Approximate values: calculated results with some random noise added.

The 3D migration barrier that approximate HSE06 assigns to platinum diffusing interstitially in indium phosphide (q=+1, unpaired electrons: 1) is about 0.6 eV.
With approximate r2SCAN, the migration barrier E$_m$ in the [0 0 1] direction for N migration by the vacancy mechanism in SiO2 (P3221, α-quartz, on O's site, paired with a vacancy of O, charge -1) (remark: At the highest saddle the closed shell isn't the lowest electronic state) is about 4.4 eV.
Our approximate r2SCAN estimate of the 3D migration barrier for W migration by the vacancy mechanism in ZrN (Fm-3m, rock-salt, on Zr's site, paired with a vacancy of Zr) (remark: The lowest form has the vacancy as far from the guest as the definition allows, so they may repel, and be kept together only by the definition) is about 4.02 eV.
Method: approximate r2SCAN; property: 3D migration barrier; structure: Si migration by the vacancy mechanism in GaP (F-43m, zinc-blende, on Ga's site, paired with a vacancy of Ga, charge -2); value: about 2.8 eV.
The approximate HSE06 value of the 3D migration barrier for Cr migration by the interstitial mechanism in Sc2O3 (Ia-3, bixbyite, charge +3, unpaired electrons: 3) (remark: r2SCAN's barrier changed by -0.40 eV from the smaller supercell to the larger, so it may not be converged in the cell's size) is about 2.68 eV.
With the approximate HSE06 functional, the migration barrier E$_m$ in the [1 0 1] direction for tin diffusing interstitially in monoclinic zirconia (q=0) works out to about 2.2 eV.
In the approximate r2SCAN description of fluorine diffusing interstitially in ordered zinc-blende In$_{0.5}$Ga$_{0.5}$As (q=-1) (remark: The lowest form's or the saddle's largest moves, in the smaller cell and then in HSE06, add up to over 0.8 Å, so HSE06's value is less sure), the migration energy for two-dimensional diffusion in the (0 0 1) plane is about 0.29 eV.
In this work, the 3D migration barrier for tungsten diffusing interstitially in bixbyite yttrium oxide (q=+6) (remark: In r2SCAN a form with the displaced host atom further from the guest, or the host further rearranged, lies up to 0.9 eV below the lowest compact form) at the approximate r2SCAN level is 1.79 eV.
Checked the approximate r2SCAN 3D migration barrier for v$_{F}$-mediated O$_{F}$ diffusion in orthorhombic yttrium fluoride (q=0) and got about 0.6 eV.
Within the approximate HSE06 approximation, the 3D migration barrier for zinc diffusing interstitially in diamond-cubic carbon (q=+2) takes the value 0.8 eV.
In the approximate r2SCAN description of palladium diffusing interstitially in corundum alumina (q=0), the migration energy for two-dimensional diffusion in the (0 0 1) plane is about 1.6 eV.
Approximate r2SCAN puts the migration barrier E$_m$ in the [0 0 1] direction for copper diffusing interstitially in zircon-type ZrSiO$_4$ (q=+2, unpaired electrons: 1) at about 0.63 eV.
Next is bromine diffusing interstitially in ordered crystalline IGZO (q=-1) (remark: r2SCAN's barrier changed by -0.40 eV from the smaller supercell to the larger, so it may not be converged in the cell's size; In r2SCAN another form that isn't compact lies up to 0.2 eV below the one that the barrier counts from), where approximate HSE06 puts the migration barrier E$_m$ in the [0 1 0] direction at about 0.92 eV.
Applied to vanadium diffusing interstitially in zinc oxide (q=+2, unpaired electrons: 3) (remark: In r2SCAN a form with the displaced host atom further from the guest, or the host further rearranged, lies up to 0.2 eV below the lowest compact form; At the lowest form or the saddle a carrier is only weakly bound, and spreads over much of the supercell), approximate r2SCAN gives the migration energy for two-dimensional diffusion in the (0 0 1) plane as about 1.2 eV.
We report the approximate r2SCAN migration barrier E$_m$ in the [1 0 1] direction for manganese diffusing interstitially in monoclinic zirconia (q=+3, unpaired electrons: 4) as 2.29 eV.
In the approximate HSE06 description of v$_{Ga}$-mediated La$_{Ga}$ diffusion in gallium nitride (q=-3), the migration energy for two-dimensional diffusion in the (0 0 1) plane is about 2.69 eV.
At the approximate HSE06 level, the migration barrier E$_m$ in the [0 0 1] direction for antimony diffusing interstitially in β-silicon nitride (q=-1) is about 0.21 eV.
